Estimates, from a fitted model

compound | ML-estimated hardness [GPa]
Sr3MgTa2O9: 11.5
Ni2TeSe4: 2.96
Hf2.01Co2Ga0.99: 10.4
RuSi2: 12.4
Zr3ReO2: 11.4
Ti₀.₄₄Ta₀.₅₆N: 22.1